Machine-learning estimates, not calculations

crystal	symmetry	case	theory	result
m-HfO<sub>2</sub>	-	aluminum–beryllium defect pair (Al<sub>Hf</sub>–Be<sub>Hf</sub>)	surrogate HSE	binding energy of the complex for neutral pair from neutral constituents (energy released on pairing) 1.5 eV
wurtzite GaN	-	carbon–fluorine defect pair (C<sub>N</sub>–F<sub>N</sub>)	surrogate HSE	binding energy of the complex for neutral pair from neutral constituents (energy released on pairing) 2.5 eV
tetragonal SrTiO3	I4/mcm	Fe on Ti's site next to Sc on Ti's site	ML-estimated HSE	binding energy of the complex for neutral pair from neutral constituents (energy released on pairing) 0.58 eV
alpha-quartz SiO2	P3221	Y on Si's site next to interstitial F	ML-HSE	binding energy of the complex for Y<sub>Si</sub>[0] + F<sub>i</sub>[+] → (Y<sub>Si</sub>-F<sub>i</sub>)[+] (energy released on pairing) 1.87 eV
monoclinic Ga<sub>2</sub>O<sub>3</sub>	-	carbon–hydrogen defect pair (C<sub>i</sub>–H<sub>i</sub>)	ML-predicted HSE	binding energy of the complex for E<sub>F</sub> at midgap (energy released on pairing) -0.4 eV
CaF2	Fm-3m	As on F's site next to Na on Ca's site	ML-HSE	binding energy of the complex for E<sub>F</sub> at midgap (energy released on pairing) 0.46 eV
anatase TiO<sub>2</sub>	-	niobium–tellurium defect pair (Nb<sub>Ti</sub>–Te<sub>O</sub>)	ML-estimated HSE	binding energy of the complex for neutral pair from neutral constituents (energy released on pairing) -0.01 eV
c-Si	-	lithium–silicon defect pair (Li<sub>i</sub>–Si<sub>i</sub>)	ML-HSE	binding energy of the complex for Li<sub>i</sub>[+] + Si<sub>i</sub>[0] → (Li<sub>i</sub>-Si<sub>i</sub>)[+] (energy released on pairing) 0.66 eV
ordered Hf<sub>0.5</sub>Zr<sub>0.5</sub>O<sub>2</sub>	Pc	lithium–strontium defect pair (Li<sub>Hf</sub>–Sr<sub>Hf</sub>), ordered alloy	ML-HSE	binding energy of the complex for Li<sub>Hf</sub>[0] + Sr<sub>Hf</sub>[0] → (Li<sub>Hf</sub>-Sr<sub>Hf</sub>)[0] (energy released on pairing) 1.58 eV
α-Al<sub>2</sub>O<sub>3</sub>	R-3c	nitrogen–nickel defect pair (N<sub>O</sub>–Ni<sub>i</sub>)	ML-estimated HSE	binding energy of the complex for N<sub>O</sub>[0] + Ni<sub>i</sub>[2+] → (N<sub>O</sub>-Ni<sub>i</sub>)[2+] (energy released on pairing) 1.08 eV
cubic Y2O3	Ia-3	Zn on Y's site next to interstitial Cl	surrogate HSE	binding energy of the complex for neutral pair from neutral constituents (energy released on pairing) 2.15 eV
monoclinic ZrO<sub>2</sub>	P2<sub>1</sub>/c	lanthanum–phosphorus defect pair (La<sub>Zr</sub>–P<sub>Zr</sub>)	ML-predicted HSE	binding energy of the complex for E<sub>F</sub> at midgap (energy released on pairing) 0.85 eV